Calculated results with some random noise added

According to approximate HSE06, the F_O-Sr_La complex in rhombohedral LaAlO3 (R-3c) has a +1/0 level relative to the VBM of 0.03 eV.
At the approximate HSE06 level, the V_O-H_i pair in zircon, ZrSiO4 shows a ε(-2/-3) referenced to the valence band edge of 6.26 eV.
According to approximate HSE06, the nearest-neighbour pair of a single H interstitial and B on the Ga sublattice in zinc-blende GaAs (F-43m) has a thermodynamic charge transition level (0/-1) from the valence band of 0.09 eV.
According to approximate HSE06, Zr occupying one Al site immediately neighbouring substitutional B on the Al site in wurtzite AlN (P63mc) has an energy of the +1/0 transition above the valence band top of 4.66 eV.
At the approximate HSE06 level, Ta on Hf's site in HfZrO4 (Pc) (an ordered alloy) shows a 0/-1 charge-state transition energy above the VBM of 4.68 eV.
At the approximate HSE06 level, a H atom at an interstitial site in β-Si3N4 (P63/m) shows a thermodynamic charge transition level (+1/-1) from the valence band of 3.15 eV.
At the approximate HSE06 level, the nearest-neighbour configuration of one Lu atom in place of a host Hf atom and Sr on the Hf sublattice in baddeleyite-type HfO2 (remark: the host may rearrange around Lu_Hf–Sr_Hf(-1)) shows a transition level above valence band (-1/-3) of 2.37 eV.
At the approximate HSE06 level, a complex of Li at a Ga site and Sc replacing a Ga atom in wurtzite GaN shows a transition level above valence band (+1/0) of 0.19 eV.